Surrogate-model predictions

According to ML-estimated r2SCAN+rVV10, Ti5Al2C3(0001) [R-3m] covered by HfB2(10-11) [P6/mmm] has a work of separation W_sep of 4.2 J m-2.
At the ML-estimated r2SCAN+rVV10 level, a Bi(0001) coating on YB-terminated YB2(11−21) (aluminium diboride type) (remark: this method has passed no lab check, and failed one on pairs that react) shows a work of separation W_sep of 1 J m-2.
According to ML-estimated r2SCAN+rVV10, BaTiF6(01-12) [R-3m] covered by LaNi2(100) [Fd-3m] (remark: this method failed a lab check: work of separation) has a work of separation W_sep of 1.2 J m-2.
According to ML-estimated r2SCAN+rVV10, WSe2(0001) [P63/mmc] covered by GaSb(110) [F-43m] has a work of separation W_sep of 0.2 J m-2.
According to ML-estimated r2SCAN+rVV10, Cu3NbS4(110) [P-43m] covered by Mo(110) [Im-3m] (remark: this method failed a lab check: work of separation) has a work of separation W_sep of 2.1 J m-2.
At the ML-estimated r2SCAN+rVV10 level, V3Sn(100) [Pm-3n] covered by Y4C5(110) [Pbam] shows a work of separation W_sep of 2.9 J m-2.
At the ML-estimated r2SCAN+rVV10 level, Rh2P(110) [Fm-3m] covered by LuPd(110) [Pm-3m] shows a work of separation W_sep of 3.4 J m-2.
At the ML-estimated r2SCAN+rVV10 level, Cu2ZnSiS4(010) [Pmn21] covered by WTe2(001) [Pmn21] (remark: this method failed a lab check: work of separation) shows a work of separation W_sep of 0.4 J m-2.
According to ML-estimated r2SCAN+rVV10, HoHg(100) [Pm-3m] covered by Nb3Ge(110) [Pm-3n] has a work of separation W_sep of 3.3 J m-2.
At the ML-estimated r2SCAN+rVV10 level, Mg3NF3(100) [Pm-3m] covered by LaBi(100) [Fm-3m] (remark: this method failed a lab check: work of separation) shows a work of separation W_sep of 0.5 J m-2.
According to ML-estimated r2SCAN+rVV10, Cd(0001) [P63/mmc] covered by Pd7Se4(110) [P21212] has a work of separation W_sep of 1.8 J m-2.
At the ML-estimated r2SCAN+rVV10 level, Pm-3m YbIn(100) on Pm-3m Mg3NF3(100) (remark: this method failed a lab check: work of separation) shows a work of separation W_sep of 0.8 J m-2.
According to ML-estimated r2SCAN+rVV10, LiCoO2(10-14) [R-3m] covered by SiSe2(100) [Ibam] has a work of separation W_sep of 0.3 J m-2.
At the ML-estimated r2SCAN+rVV10 level, AlSb(110) [F-43m] covered by SrSe(100) [Fm-3m] shows a work of separation W_sep of 0.3 J m-2.
According to ML-estimated r2SCAN+rVV10, Fd-3m YIr2(111) on P4/nmm TmOI(001) (remark: this method failed a lab check: work of separation) has a work of separation W_sep of 1 J m-2.
At the ML-estimated r2SCAN+rVV10 level, P6/mmm BaAg5(0001) on Pm-3m BaSnO3(110) (remark: this method failed a lab check: work of separation) shows a work of separation W_sep of 1.5 J m-2.
According to ML-estimated r2SCAN+rVV10, NiS(11-20) [R3m] covered by HoS(100) [Fm-3m] has a work of separation W_sep of 1.8 J m-2.
According to ML-estimated r2SCAN+rVV10, TiO2(100) [P42/mnm] covered by LiPd(0001) [P-6m2] (remark: this method failed a lab check: work of separation) has a work of separation W_sep of 2.2 J m-2.
According to ML-estimated r2SCAN+rVV10, ZnCl2(010) [Pna21] covered by InGaSb2(100) [P-4m2] [zincblende (110)] has a work of separation W_sep of 0.5 J m-2.
At the ML-estimated r2SCAN+rVV10 level, Al(100) [Fm-3m] covered by Ta2Ni(101) [I4/mcm] shows a work of separation W_sep of 4.3 J m-2.
At the ML-estimated r2SCAN+rVV10 level, RbI(100) [Fm-3m] covered by Ta2Te3(20-1) [C2/m] (remark: this method failed a lab check: work of separation) shows a work of separation W_sep of 0.2 J m-2.
At the ML-estimated r2SCAN+rVV10 level, Fd-3m Ti2C(110) on I4/m Ti4O5(101) shows a work of separation W_sep of 3.8 J m-2.
According to ML-estimated r2SCAN+rVV10, Fm-3m ThO2(111) on Fm-3m NaCl(100) has a work of separation W_sep of 0.3 J m-2.
At the ML-estimated r2SCAN+rVV10 level, CoGe2(201) [Cmce] covered by Ir(110) [Fm-3m] shows a work of separation W_sep of 4.5 J m-2.